Calculated results with some random noise added

wurtzite GaN in P63mc, Ca on Ga's site next to Mg on Ga's site by approximate DFT-HSE06 -> acceptor ionization energy (0/−) 0.42 eV
baddeleyite-type hafnium dioxide, indium-vacancy pair (InHf–VO) by approximate DFT-HSE06 -> charge-state transition level (−/2−) referenced to the VBM 5.43 eV
monoclinic HfZrO₄ (hafnium zirconate) in Pc, No. 7, gallium-yttrium pair (GaHf–YZr), chemically ordered alloy by approximate DFT-HSE06 (remark: Ga_Hf–Y_Zr(-4) can rearrange into a lower defect; some electrons of Ga_Hf–Y_Zr(-4) may be the host's own; the host may rearrange around Ga_Hf–Y_Zr(-4)) -> charge-state transition level (2−/4−) referenced to the VBM 5.12 eV
cubic scandium(III) oxide in Ia3̄, No. 206, magnesium-vacancy pair (MgSc–VSc) by approximate DFT-HSE06 -> acceptor ionization energy (0/−) 1.9 eV
α-aluminium oxide in R3̄c, No. 167, carbon-hafnium pair (CO–HfAl) by approximate DFT-HSE06 -> acceptor ionization energy (0/−) 4.29 eV
wurtzite AlN in P63mc, B on Al's site next to Sc on Al's site by approximate DFT-HSE06 -> acceptor ionization energy (0/−) 5.09 eV
beta-Ga2O3 in C2/m, Ca on Ga's site next to Mg on Ga's site by approximate DFT-HSE06 -> charge-state transition level (−/2−) referenced to the VBM 1.18 eV
4H-carborundum, chlorine-phosphorus pair (ClC–PSi) by approximate DFT-HSE06 -> charge-state transition level (2+/+) referenced to the VBM 2.4 eV
hexagonal lanthanum(III) oxide, strontium replacing lanthanum (SrLa) by approximate DFT-HSE06 -> acceptor ionization energy (0/−) 0.67 eV
tetragonal HfSiO₄ (hafnium(IV) silicate) in I4₁/amd, No. 141, vacancy-vacancy pair (VO–VSi) by approximate DFT-HSE06 (remark: the host may rearrange around v_O–v_Si(+1); v_O–v_Si can rearrange into a lower defect) -> charge-state transition level (+/2−) referenced to the VBM 2.62 eV
monoclinic ZrO2 in P21/c, Ga on Zr's site next to a vacancy of O by approximate DFT-HSE06 -> charge-state transition level (2+/+) referenced to the VBM 0.37 eV
CuAu-I ordered As₂GaIn in P4̄m2, No. 115, indium monovacancy (VIn), chemically ordered alloy by approximate DFT-HSE06 (remark: v_In can rearrange into a lower defect) -> acceptor ionization energy (0/−) 0.1 eV
alpha-quartz germanium oxide in P3₁21, No. 152, nitrogen-yttrium pair (NO–YGe) by approximate DFT-HSE06 (remark: N_O–Y_Ge can rearrange into a lower defect; the host may rearrange around N_O–Y_Ge(+1)) -> charge-state transition level (+/0) referenced to the VBM 2.87 eV
2H-tungsten(IV) selenide, tantalum-vacancy pair (TaW–VW) by approximate DFT-HSE06 (remark: at or just beyond a band edge in HSE06) -> charge-state transition level (+/0) referenced to the VBM -0.19 eV
diamond cubic Si in Fd-3m, Au on Si's site next to In on Si's site by approximate DFT-HSE06 -> acceptor ionization energy (0/−) 0.54 eV
BN in F-43m, O on N's site next to Si on B's site by approximate DFT-HSE06 -> charge-state transition level (2+/0) referenced to the VBM 4.39 eV
α-quartz silicon(IV) oxide in P3₂21, No. 154, carbon-phosphorus pair (CO–PSi) by approximate DFT-HSE06 -> charge-state transition level (+/0) referenced to the VBM 3.4 eV